Estimates, from a fitted model

# ML-estimated lattice constant a [Å]; ML-estimated Debye temperature Θ_D [K]; ML-estimated highest phonon frequency [cm⁻¹]
Rb2SnI0.22Br5.78 [Fm-3m] is 11.02 127 218
hexagonal CrSb0.75P0.25 [No. 194] is 4.142 350 350
NdTl2Sn2 [I4/mmm] is 4.477 153 143
CaW0.49Mo0.51O4 [I41/a] is 5.280 366 917
tetragonal NdO0.1F0.9BiP2 [No. 129] is 4.507 237 456
trigonal Cs2NiC2 [No. 164] is 5.716 171 1824
cubic Sr2SmSbO6 [No. 225] is 7.13 444 737
hexagonal CsCr0.9Fe0.1F4 [No. 189] is 9.72 257 600
cubic Tb0.06Eu1.94Sn2O7 [No. 227] is 11.03 472 723
trigonal CsInTe2O8 [No. 165] is 7.30 285 851
cubic Ca2YbSbO6 [No. 225] is 7.84 483 752
tetragonal Te(ZrN2)2 [No. 135] is 8.20 380 805
tetragonal Dy2FeGe2Pt4 [No. 139] is 6.69 248 246
tetragonal Ca2AgSb2 [No. 141] is 5.934 235 205
cubic Ba0.42Ni4P7.89Si4.11 [No. 204] is 7.82 486 478
hexagonal MnCrGa [No. 194] is 4.224 417 283
ErMnMg3.5Fe0.5O7 [P31c] is 7.72 570 685
tetragonal SSiZn3 [No. 129] is 5.526 316 376
Tl3In [P4/mmm] is 3.762 82.3 95.2
tetragonal Sr2HoNbO6 [No. 87] is 6.053 439 798
tetragonal VPd [No. 123] is 2.636 411 257
cubic Lu4MgIr [No. 216] is 13.57 196 236
cubic Cl6HfRb2 [No. 225] is 10.00 161 326
hexagonal TiWSn4 [No. 180] is 6.31 279 235